According to ML-r2SCAN with HSE06 band edges, substitutional Eu on the Zn site (Eu_Zn) in Zn₂Si₂As₃P [C2, No. 5] (remark: further charges may be stable) has a transition level above valence band (+1/0) of 0.47 eV.

At the ML-r2SCAN with HSE06 band edges level, substitutional Si on the Ga site (Si_Ga) in VGaO₄ [Cmcm, No. 63] (remark: further charges may be stable) shows a transition level above valence band (+1/0) of 3.84 eV.

At the ML-HSE06 hybrid DFT level, As on Ge's site in Ca2GeO4 [Pnma] (remark: further charges may be stable) shows a transition level above valence band (+1/0) of 4.07 eV.

According to ML-HSE06 hybrid DFT, a H interstitial (Hᵢ) in WZnO₃F₂ [Cmcm, No. 63] (remark: further charges may be stable) has a transition level above valence band (+1/0) of 4.11 eV.

According to ML-r2SCAN with HSE06 band edges, an Al antisite on the N site (Al_N) in AlZn₂PN₄ [Pmn2₁, No. 31] (remark: further charges may be stable) has a transition level above valence band (+1/0) of 2.69 eV.

According to ML-HSE06 hybrid DFT, substitutional Y on the Cs site (Y_Cs) in PaRbCs₂F₈ [I-4m2, No. 119] (remark: further charges may be stable) has a transition level above valence band (+1/0) of 6.27 eV.

At the ML-r2SCAN+rVV10 with HSE06 band edges level, a Sm interstitial (Smᵢ) in YSmTe₃ [Cmcm, No. 63] (remark: further charges may be stable; 4f levels left out) shows a transition level above valence band (+1/0) of 0.45 eV.

According to ML-HSE06 hybrid DFT, a vacancy on the Ga sublattice (V_Ga) in GaAs [F-43m, No. 216] (remark: further charges may be stable) has a transition level above valence band (+1/0) of 0.29 eV.

According to ML-DD-RSH-CAM, substitutional W on the Sb site (W_Sb) in AuNa₂Sb [Cmcm, No. 63] (remark: further charges may be stable) has a transition level above valence band (+1/0) of 0.34 eV.

At the ML-HSE06 hybrid DFT level, a Ni interstitial (Niᵢ) in Ga₂NiSe₄ [P1, No. 1] (remark: further charges may be stable) shows a transition level above valence band (+1/0) of 0.87 eV.

At the ML-HSE06 hybrid DFT level, an O antisite on the Sr site (O_Sr) in AlSr₂SbO₅ [P2₁/c, No. 14] (remark: further charges may be stable) shows a transition level above valence band (+1/0) of 0.78 eV.

At the ML-r2SCAN with HSE06 band edges level, a H interstitial (Hᵢ) in γ-orthorhombic B (remark: further charges may be stable) shows a transition level above valence band (+1/0) of 2.19 eV.

According to ML-HSE06 hybrid DFT, substitutional Pd on the Se site (Pd_Se) in CdAg₂SiTeSe₃ [Cm, No. 8] (remark: further charges may be stable) has a transition level above valence band (+1/0) of 0.18 eV.

At the ML-HSE06 hybrid DFT level, substitutional vanadium on the Hf site in Hf₂Y₂O₅Se₂ [I4/mmm, No. 139] (remark: further charges may be stable) shows a transition level above valence band (+1/0) of 0.01 eV.

According to ML-HSE06 hybrid DFT, substitutional Sb on the Te site (Sb_Te) in InHg₂NaTe₄ [I-4, No. 82] (remark: further charges may be stable) has a transition level above valence band (+1/0) of 0.18 eV.

According to ML-r2SCAN with HSE06 band edges, a vacancy on the P sublattice (V_P) in Be₂CaP₂ [P-3m1, No. 164] (remark: further charges may be stable) has a transition level above valence band (+1/0) of 1.28 eV.

According to ML-r2SCAN with HSE06 band edges, substitutional F on the O site (F_O) in Sr₂SiO₄ [P2₁/c, No. 14] (remark: further charges may be stable) has a transition level above valence band (+1/0) of 5.26 eV.

According to ML-r2SCAN with HSE06 band edges, substitutional O on the P site (O_P) in HgP₂ [Pna2₁, No. 33] (remark: further charges may be stable) has a transition level above valence band (+1/0) of 0.91 eV.

According to ML-r2SCAN with HSE06 band edges, an O interstitial (Oᵢ) in SnLi₃NaO₄ [I4₁/a, No. 88] (remark: further charges may be stable) has a transition level above valence band (+1/0) of 1.06 eV.

According to ML-r2SCAN+rVV10 with HSE06 band edges, a vacancy on the N sublattice (V_N) in AlNSBr₃ [P2₁/c, No. 14] (remark: further charges may be stable) has a transition level above valence band (+1/0) of 0.97 eV.

According to ML-DD-RSH-CAM, a vacancy on the P sublattice (V_P) in GaSr₂SiP [P2₁/m, No. 11] (remark: further charges may be stable) has a transition level above valence band (+1/0) of 0.43 eV.

At the ML-r2SCAN with HSE06 band edges level, substitutional Zn on the Li site (Zn_Li) in TiLi₄Se₄ [Pnma, No. 62] (remark: further charges may be stable) shows a transition level above valence band (+1/0) of 2.22 eV.

According to ML-r2SCAN+rVV10 with HSE06 band edges, a Bi antisite on the As site (Bi_As) in Bi₂Sn₄Ba₂AsP [P2₁/c, No. 14] (remark: further charges may be stable) has a transition level above valence band (+1/0) of 0.01 eV.

At the ML-r2SCAN+rVV10 with HSE06 band edges level, substitutional N on the As site (N_As) in SrBa₂As₄ [Fdd2, No. 43] (remark: further charges may be stable) shows a transition level above valence band (+1/0) of 0.38 eV.

At the ML-r2SCAN with HSE06 band edges level, a Ga interstitial (Gaᵢ) in GaLiGe [F-43m, No. 216] (remark: further charges may be stable) shows a transition level above valence band (+1/0) of 0.39 eV.

At the ML-HSE06 hybrid DFT level, substitutional Sb on the Ge site (Sb_Ge) in ZnGeAsP [Cc, No. 9] (remark: further charges may be stable) shows a transition level above valence band (+1/0) of 1.35 eV.

According to ML-HSE06 hybrid DFT, substitutional Cr on the Pu site (Cr_Pu) in Pu₂CaK₃O₉ [Cm, No. 8] (remark: further charges may be stable) has a transition level above valence band (+1/0) of 0.74 eV.

According to ML-HSE06 hybrid DFT, an Y antisite on the K site (Y_K) in YKS₂ [R-3m, No. 166] (remark: further charges may be stable) has a transition level above valence band (+1/0) of 3.23 eV.

At the ML-r2SCAN with HSE06 band edges level, substitutional Sc on the Cd site (Sc_Cd) in CdGeP₂ [I-42d, No. 122] (remark: further charges may be stable) shows a transition level above valence band (+1/0) of 1.49 eV.

According to ML-r2SCAN+rVV10 with HSE06 band edges, interstitial Ti in La2ScTiS6 [P21/c] (remark: further charges may be stable) has a transition level above valence band (+1/0) of 1.50 eV.

At the ML-r2SCAN with HSE06 band edges level, substitutional S on the N site (S_N) in anti-bixbyite Mg₃N₂ (remark: further charges may be stable) shows a transition level above valence band (+1/0) of 2.72 eV.